Estimated by a model fitted to DFT

When β-W(111) on a hexagonal Pm(0001) substrate is calculated with ML-predicted r2SCAN+rVV10, the work per unit area to separate the interface into two free surfaces is 3.8 J/m². When rhombohedral Y2C(0001) on a hcp Lu(10-11) substrate is calculated with ML-predicted r2SCAN+rVV10, the work per unit area to separate the interface into two free surfaces is 2.1 J/m².